Estimated by a model fitted to DFT

ML-predicted r²SCAN+rVV10 gives P4/mmm NbIr(101) on I4/mcm Mo5Si3(110) a W_sep of 4.54 J/m^2.
ML-predicted r²SCAN+rVV10 predicts that cubic AlP(110) covered by α-MoB(001) (remark: this method failed a lab check: work of separation) has a W_sep of 1.93 J/m^2.
ML-predicted r²SCAN+rVV10 predicts that monoclinic In₆S₇(001) covered by hexagonal NbN(101̄1) (remark: this method failed a lab check: work of separation) has a W_sep of 2.66 J/m^2.
ML-predicted r²SCAN+rVV10 predicts that Pt(111) on HfSi(210) (FeB structure) (remark: this method has passed no lab check, and failed one on pairs that react) has a W_sep of 4.78 J/m^2.
ML-predicted r²SCAN+rVV10 gives P63/mmc Sm(0001) on P63/mcm Y5Ge3(10-10) a W_sep of 2.27 J/m^2.
ML-predicted r²SCAN+rVV10 predicts that cubic Bi₂Sn₂O₇(110) covered by orthorhombic LiB₃O₅(100) has a W_sep of 0.83 J/m^2.
ML-predicted r²SCAN+rVV10 gives hexagonal Pd₂Ge(112̄1) covered by tetragonal Ta₅Si₃(101) a W_sep of 3.75 J/m^2.
ML-predicted r²SCAN+rVV10 gives Pm-3m Sc3InN(110) on I-42m Cu2CdGeTe4(103) (remark: this method failed a lab check: work of separation) a W_sep of 2.19 J/m^2.
ML-predicted r²SCAN+rVV10 gives the Ti(0001)/MgB-terminated aluminium diboride-type MgB₂(101̄4) interface (remark: this method has passed no lab check, and failed one on pairs that react) a W_sep of 3.83 J/m^2.
ML-predicted r²SCAN+rVV10 gives orthorhombic Y₄C₅(100) covered by hexagonal NiAs(101̄1) a W_sep of 2.14 J/m^2.
ML-predicted r²SCAN+rVV10 gives Fm-3m DyH2(110) on Pm-3m YPd3(110) a W_sep of 2.56 J/m^2.
ML-predicted r²SCAN+rVV10 gives Heusler Co₂MnGe(100) covered by tetragonal Nb₅Se₄(110) a W_sep of 2.35 J/m^2.
ML-predicted r²SCAN+rVV10 predicts that F-43m GaP(111)A on Pnma GeSe(100) has a W_sep of 0.72 J/m^2.
ML-predicted r²SCAN+rVV10 predicts that I4/mmm MoSi2(101) on Cmcm NbB(010) has a W_sep of 4.36 J/m^2.
ML-predicted r²SCAN+rVV10 predicts that orthorhombic LaGaO₃(100) covered by tetragonal AlGaAs₂(112) [zincblende (110)] has a W_sep of 1.73 J/m^2.
ML-predicted r²SCAN+rVV10 gives hexagonal TaSi₂(101̄0) covered by B2 HoRh(100) a W_sep of 4.63 J/m^2.
ML-predicted r²SCAN+rVV10 predicts that Fddd TiSi2(001) on Pm-3n Nb3Au(111) has a W_sep of 3.78 J/m^2.
ML-predicted r²SCAN+rVV10 gives tetragonal SrTiN₂(001) covered by TiSi₂(010) (Cmcm) (remark: this method failed a lab check: work of separation) a W_sep of 1.12 J/m^2.
ML-predicted r²SCAN+rVV10 predicts that cubic LuMg(110) covered by monoclinic Ir₄Si₅(001) has a W_sep of 3.34 J/m^2.
ML-predicted r²SCAN+rVV10 predicts that fcc Ag(100) covered by hexagonal Ru(101̄0) has a W_sep of 2.97 J/m^2.
ML-predicted r²SCAN+rVV10 predicts that Pm-3m SrHg(100) on C2/c Cu6Sn5(001) has a W_sep of 1.75 J/m^2.
ML-predicted r²SCAN+rVV10 predicts that 1T-PtTe₂(0001) covered by hexagonal Mg(101̄0) has a W_sep of 0.89 J/m^2.
ML-predicted r²SCAN+rVV10 predicts that Fm-3m Ag(110) on Pmn21 Cu2HgSiS4(010) (remark: this method failed a lab check: work of separation) has a W_sep of 0.83 J/m^2.
ML-predicted r²SCAN+rVV10 gives cubic Ir(100) covered by orthorhombic ZrTe₅(010) a W_sep of 1.96 J/m^2.